Machine-learning estimates, not calculations

ML-r²SCAN+rVV10 gives titanium(0001) bonded to niobium carbide (110) (remark: this method has passed no lab check, and failed one on pairs that react) an interfacial work of separation of 5.48 J/m2.
ML-r²SCAN+rVV10 predicts that Fm-3m Co(111) on P42/mnm GeO2(110) (remark: this method failed a lab check: work of separation) has an interfacial work of separation of 1.36 J/m2.
ML-r²SCAN+rVV10 gives Pnma SRO(010) deposited on P4/nmm PaAs2(001) an interfacial work of separation of 4.13 J/m2.
ML-r²SCAN+rVV10 predicts that I41md NbAs(103) on P63/mmc PtSb(10-10) has an interfacial work of separation of 1.03 J/m2.
ML-r²SCAN+rVV10 predicts that Fm-3m NdSb(100) on P4/nmm LaOBr(001) (remark: this method failed a lab check: work of separation) has an interfacial work of separation of 0.25 J/m2.
ML-r²SCAN+rVV10 gives R-3m potassium lanthanum sulfide (10-14) deposited on I-42m Cu2CdGeTe4(001) an interfacial work of separation of 0.62 J/m2.
ML-r²SCAN+rVV10 predicts that P6_3/mmc Zr3Al3C5(0001) deposited on Fm-3m Co2MnGa(111) has an interfacial work of separation of 3.75 J/m2.
ML-r²SCAN+rVV10 gives P213 CoSi(110) on Fddd Sc2Se3(001) (remark: this method failed a lab check: work of separation) an interfacial work of separation of 0.94 J/m2.
ML-r²SCAN+rVV10 predicts that Cu(111) on LiGaO2(010) (β-NaFeO2 structure) (remark: this method failed a lab check: a work of adhesion's change between two substrates) has an interfacial work of separation of 1.29 J/m2.
ML-r²SCAN+rVV10 predicts that I4_1/amd tin(101) deposited on Pnnm Ti2Se(100) has an interfacial work of separation of 2.36 J/m2.
ML-r²SCAN+rVV10 predicts that Fm-3m magnesium sulfide (100) deposited on Fm-3m chromium nitride (100) has an interfacial work of separation of 0.58 J/m2.
ML-r²SCAN+rVV10 predicts that I4_1/amd terbium vanadate (100) deposited on P2_1/m vanadium pentoxide (001) has an interfacial work of separation of 0.5 J/m2.
ML-r²SCAN+rVV10 gives Pm-3m NiAl(110) on P63/mcm Zr5Si3(0001) an interfacial work of separation of 2.98 J/m2.
ML-r²SCAN+rVV10 gives Pm-3n V3Ge(100) deposited on P6_3/mmc titanium(0001) an interfacial work of separation of 4.37 J/m2.
ML-r²SCAN+rVV10 gives Im-3m tungsten(100) deposited on Ia-3 indium oxide (100) (remark: this method failed a lab check: work of separation) an interfacial work of separation of 3.23 J/m2.
ML-r²SCAN+rVV10 gives I4_1md niobium arsenide (001) deposited on P4/mbm yttrium tetraboride (001) an interfacial work of separation of 3.96 J/m2.
ML-r²SCAN+rVV10 predicts that P63/mmc YSF(0001) on Immm CsO(011) has an interfacial work of separation of 0.51 J/m2.
ML-r²SCAN+rVV10 predicts that P6_3/mmc ruthenium(10-11) deposited on P6_3/mcm Nb5N6(10-10) has an interfacial work of separation of 4.68 J/m2.
ML-r²SCAN+rVV10 gives P63/m Si3N4(10-10) on Pm-3m TlBr(110) an interfacial work of separation of 1.02 J/m2.
ML-r²SCAN+rVV10 gives I4/mmm SrGa4(112) on P63/mmc La(0001) an interfacial work of separation of 1.88 J/m2.
ML-r²SCAN+rVV10 predicts that P2_13 PtAl(100) deposited on Immm V3B4(001) has an interfacial work of separation of 3.74 J/m2.
ML-r²SCAN+rVV10 predicts that Pm-3m NdZn(100) deposited on P4_2/mnm chromium dioxide (100) has an interfacial work of separation of 3.81 J/m2.
ML-r²SCAN+rVV10 predicts that R3m nickel(II) sulfide (02-21) deposited on Pm-3m barium stannate (110) (remark: this method failed a lab check: work of separation) has an interfacial work of separation of 1.22 J/m2.
ML-r²SCAN+rVV10 gives Fd-3m LaNi2(111) deposited on Fm-3m ytterbium(100) an interfacial work of separation of 1.74 J/m2.
ML-r²SCAN+rVV10 gives Fd-3m magnesium aluminate (111) deposited on R-3c indium fluoride (01-12) an interfacial work of separation of 1.62 J/m2.
ML-r²SCAN+rVV10 gives Fd-3m NdPt2(100) deposited on P6_3/mcm Hf5Ge3(10-10) an interfacial work of separation of 3.8 J/m2.
ML-r²SCAN+rVV10 gives P6_3/mmc Mo2GaC(0001) deposited on P4_2/nmc zirconia(001) (remark: this method failed a lab check: work of separation) an interfacial work of separation of 2.39 J/m2.
ML-r²SCAN+rVV10 gives Pmc2_1 AlInN2(010) [wurtzite (10-10)] deposited on Pm-3m thallium bromide (110) an interfacial work of separation of 1.3 J/m2.
ML-r²SCAN+rVV10 predicts that Pm-3n Mo3Ga(110) deposited on P6_3/mmc osmium(0001) has an interfacial work of separation of 5.18 J/m2.
ML-r²SCAN+rVV10 predicts that Im-3m molybdenum(111) deposited on Fm-3m niobium nitride (100) has an interfacial work of separation of 3.11 J/m2.
ML-r²SCAN+rVV10 predicts that I4/mmm indium(101) deposited on P6/mmm hafnium diboride (11-20) has an interfacial work of separation of 2.27 J/m2.
ML-r²SCAN+rVV10 predicts that Pm-3n Nb3Pt(110) on Pnnm In4Te3(010) (remark: this method failed a lab check: work of separation) has an interfacial work of separation of 1.73 J/m2.